Reminder to self: ML-estimated band gap of Sn0.7Al0.3O2 = 4.21 electron volts.
For Cr0.95Mn0.05B2, the room-temperature ML-estimated total thermal conductivity is 62 W/(m K).
Sr3P2 has a room-temperature ML-estimated enthalpy of formation of -1.18 eV/atom.
So the ML-estimated band gap of KErCdS3 is 3.06 electronvolts.